These calculated values have been blurred a little, so none is exact

monoclinic ordered Hf0.5Zr0.5O2 (Pc), nitrogen-gallium pair (N(O)–Ga(Hf)), an ordered alloy by approximate HSE (remark: Ga_Hf–N_O(+4) has rearranged away from the named sites) → transition level above valence band (+4/+3) 0.8 eV